Estimated by a model fitted to DFT

## SnSe(100) [Pnma] deposited on HfO2(011) [Pbca]
estimated r²SCAN+rVV10 results
work per unit area to separate the interface into two free surfaces: 0.6 J/m^2

## orthorhombic Nb2B3(010) deposited on cubic BP(110)
estimated r²SCAN+rVV10 results
remark: this method failed a lab check: work of separation
work per unit area to separate the interface into two free surfaces: 3.4 J/m^2

## P63/mmc RhTe(10-11) on Fm-3m PbTe(111)
estimated r²SCAN+rVV10 results
remark: this method failed a lab check: work of separation
work per unit area to separate the interface into two free surfaces: 0.4 J/m^2

## MoSi2-type TaNi2(110) deposited on hexagonal Hf2S(0001)
estimated r²SCAN+rVV10 results
work per unit area to separate the interface into two free surfaces: 4.4 J/m^2

## rhombohedral KDyS2(0001) deposited on tetragonal Rb2HgO2(001)
estimated r²SCAN+rVV10 results
work per unit area to separate the interface into two free surfaces: 0.5 J/m^2

## P63/mmc Pt2B(0001) on Pnma Sr2Si(100)
estimated r²SCAN+rVV10 results
remark: this method failed a lab check: work of separation
work per unit area to separate the interface into two free surfaces: 1.8 J/m^2

## TaN(10-10) [P-6m2] deposited on cubic GaAs(100)
estimated r²SCAN+rVV10 results
remark: this method failed a lab check: work of separation
work per unit area to separate the interface into two free surfaces: 1 J/m^2

## rhombohedral LaCuO2(11-20) deposited on tetragonal BaS3(101)
estimated r²SCAN+rVV10 results
work per unit area to separate the interface into two free surfaces: 0.6 J/m^2